# Output of a DFT surrogate for materials that may not exist

Zr3Ir on InAlAs2(001)
functional: ML-r²SCAN
interfacial energy σ: -0.3 J m⁻²

single-layer PtTe2/In(101)
functional: ML-r2SCAN+rVV10 with HSE06 band edges
remark: this method failed a lab check
Schottky barrier height for electrons: 0.6 eV

Li2SrPBr in Cmcm
functional: ML-r²SCAN
formation energy: -1.4 eV per atom

LuTi2N2(001) surface in Immm
functional: ML-r²SCAN
work function: 2.5 eV

Ti3Zn(20-21) surface in P6_3/mmc
functional: ML-PBEsol
work function: 4.1 eV

SnO2-ended BaSnO3(001)–TiN(001) interface
functional: ML-r2SCAN+rVV10
remark: this method failed a lab check
interface separation energy: 2.0 J m⁻²

YN(100) covered by CdZnTe2(100) [zincblende (110)], fit 2
functional: ML-r2SCAN+rVV10 with HSE06 band edges
barrier height for holes going from CdZnTe2 to YN: 0.1 eV

ScAg2CuF8 in P-1
functional: ML-HSE06
estimated bandgap: 0.3 eV

CdZnB2Se4 in I-42m
functional: ML-r2SCAN+rVV10
estimated bandgap: 1.7 eV

Ir2Al3 in P-4c2
functional: ML-r²SCAN
unscreened plasma frequency: 3.6 eV

Rb2LiEuH6(110) surface in Fm-3m
functional: ML-r²SCAN
VBM depth below vacuum: 4.2 eV

a-Zr–Hf–La–O (19.3 at.% Zr, 11.8 at.% Hf, 2.7 at.% La and 66.2 at.% O)
functional: ML-r2SCAN+rVV10
remark: a learned potential made the glass
ΔEf: -3.7 eV per atom

Ba3Y2FeBiN5 in Cm
functional: ML-r²SCAN
high-frequency dielectric constant ε∞ (r2SCAN): 10

Sc5HfN5 in Cm
functional: ML-r²SCAN
estimated bandgap: 0.0 eV

Y4CaSbS2 in P2/m
functional: ML-r2SCAN+rVV10
formation energy: -1.5 eV per atom

SrY4Mg5 in P4/mmm
functional: ML-r²SCAN
unscreened plasma frequency: 3.0 eV

CrSbSiO6 in P-31c
functional: ML-PBEsol+U
static k value: 12

BaTe4O9 in C2/c, C_Te
functional: ML-HSE06
remark: further charges may be stable
trap level Et − Ev (0/+1): 1.3 eV

amorphous Ge42Ga9As14Se35
functional: ML-r²SCAN
remark: a learned potential made the glass
dielectric constant κ (static): 20

Mg3CdS4 in I-42m, S on Mg's site
functional: ML-HSE06
remark: further charges may be stable
trap level Et − Ev (0/+1): 1.1 eV

KMgH3 in P6_3/mmc
functional: ML-r²SCAN
static k value: 8

Zr5P10O28F14 in C2/m
functional: ML-r2SCAN+rVV10
hole effective mass: 10 mₑ

Rb3SmSb2 in Ibam
functional: ML-r2SCAN+rVV10
formation energy: -0.8 eV per atom

Co2BeSi(211) surface in Fm-3m
functional: ML-r²SCAN
surface energy γ: 2.9 J m⁻²

EuHCl in P4/nmm
functional: ML-r²SCAN
formation energy: -1.8 eV per atom

Fe7O8(OH)4 in Cm
functional: ML-r2SCAN+U
estimated bandgap: 1.1 eV

HfSnS2(01-18) surface in R-3m
functional: ML-r²SCAN
work function: 4.3 eV

Dy6Y3ZnAg2Rh9 in R3m, (01-15) surface
functional: ML-r²SCAN
surface energy γ: 1.4 J m⁻²

LiFeIn2O4 in P-3m1
functional: ML-r²SCAN
formation energy: -1.6 eV per atom

SrO(001)–TiN(001) interface
functional: ML-r2SCAN+rVV10 with HSE06 band edges
Schottky barrier height for electrons: 1.4 eV

BeFeCl4(101) surface in P-42c
functional: ML-r2SCAN+rVV10
VBM depth below vacuum: 5.8 eV

Zn2In2Sn in P4/mbm, (201) surface
functional: ML-r²SCAN
work function: 4.1 eV